crystal & symmetry & case & theory & remark & result \\
\hline
BiMoIO4 & Pnma & (103) surface & ML-RPBE & - & RPBE adsorption energy of O 2.25 eV \\
YBiO3 & R-3c & Y migration by the vacancy mechanism, charge: 3, path: the easiest & ML-r²SCAN on a learned potential's paths & - & migration energy 2.41 eV \\
Zr6Tl6W3O11 & C2/m, No. 12 & - & ML-r2SCAN & - & electrical resistivity at 300 K 39.7 μΩ cm \\
In0.375Ga0.625As0.8125Sb0.1875/In0.875Ga0.125As0.4375P0.5625 on AlAs0.25Sb0.75(001) & - & - & ML-HSE06 + spin-orbit coupling & this method failed a lab check & electron barrier from In0.375Ga0.625As0.8125Sb0.1875 into In0.875Ga0.125As0.4375P0.5625 0.12 eV \\
SiGe(110)/CaSb2O6(10-11) stack & - & - & ML-r²SCAN+rVV10 with HSE06 band edges & - & hole barrier from SiGe into CaSb2O6 4.14 eV \\
(11-21)-oriented BaPdTeO6 surface & P312, No. 149 & - & ML-r2SCAN & - & surface energy 1.12 J m⁻² \\
Ce(111) on Nb2C(0001) (anti-CdI2 structure) & - & - & ML-r²SCAN+rVV10 & this method failed a lab check & work of separation 3.41 J m⁻² \\
anti-bixbyite Be3N2 & - & - & ML-DD-r²SCANH & - & predicted VBM–CBM gap 5.46 eV \\
(101)-oriented KYO2 surface & I-42d, No. 122 & - & ML-r²SCAN+rVV10 & - & VBM depth below vacuum 3.51 eV \\
Mo3Ir on amorphous ZrO2 & - & - & ML-r2SCAN & a learned potential made the glass & rigid work of separation 3.03 J m⁻² \\
(011)-oriented Tl3FeI5 surface & Ibam, No. 72 & from the bulk band edges & ML-HSE06 & - & VBM depth below vacuum 6.06 eV \\
ErTiSi & P4/nmm, No. 129 & - & ML-r2SCAN & 4f levels left out & predicted VBM–CBM gap 0.00 eV \\
(10-10)-oriented TlSc4N3 surface & P6_3/mmc, No. 194 & - & ML-r2SCAN & - & WF 3.02 eV \\
non-crystalline S51Te22As14Ga13 & - & - & ML-r²SCAN+D3 & a learned potential made the glass & ΔE_form -0.21 eV per atom \\
Ag2PSe3 & P2_12_12_1, No. 19 & arsenic incorporated on the selenium sublattice, at the defect's most favorable μ limit & ML-r²SCAN with HSE06 band edges & further charges may be stable & formation energy ΔEf with the Fermi level at the center of the bandgap 0.86 eV \\
Cs3ErO3 & C2/m, No. 12 & - & ML-r²SCAN+rVV10, averaged at 300 K & - & average hole effective mass 6.3 m_0 \\
CuAl2(110) covered by LuNbO4(010) & - & - & ML-r²SCAN+rVV10 & this method failed a lab check & work of separation 1.14 J m⁻² \\
β-Al0.75In0.5Ga0.75O3/β-Al1.25In0.5Ga0.25O3 interface, strained to β-Ga2O3 (001) & - & - & an ML model of a dielectric-dependent hybrid + spin-orbit coupling & this method failed a lab check & hole barrier from β-Al0.75In0.5Ga0.75O3 into β-Al1.25In0.5Ga0.25O3 0.22 eV \\
InxGa1−xAs (x = 0.4375)/CdSe interface, strained to In0.5Al0.25Ga0.25As0.3125P0.6875 (001) & - & - & ML-HSE06 + spin-orbit coupling & this method failed a lab check & electron barrier from In0.4375Ga0.5625As into CdSe -0.19 eV \\
(112)-oriented CaRhAs surface & I4_1md, No. 109 & - & an ML model of the study of adsorption in HSE06 (starting from r²SCAN+rVV10's structures) & - & HSE06 ΔE_ads(O) -0.16 eV \\
Ti & P6_3/mmc, No. 194 & dilute Co impurity & ML-r2SCAN & - & enthalpy of dissolution of the solute from its elemental form 0.61 eV \\
bct In & - & dilute Pd impurity & ML-r2SCAN & - & enthalpy of dissolution of the solute from its elemental form -0.47 eV \\
LiSr3Sn3 & C2/m, No. 12 & - & ML-r²SCAN+rVV10 & - & modulus of rigidity 24.9 GPa \\
PaTi9Al4GeC8 & C2/m & - & ML-r2SCAN & - & enthalpy of formation -0.78 eV per atom \\